1. Ru$_{3}$Zn (100) (space group Pm$\bar{3}$n): ML-RPBE RPBE adsorption energy of CH$_{3}$ 0.6 eV